Values estimated by a neural network for materials that may not exist:

[ML-DFT-r2SCAN] Ca2RhAgN [Cmcm, orthorhombic]: plasma frequency ω_p = 4.16 eV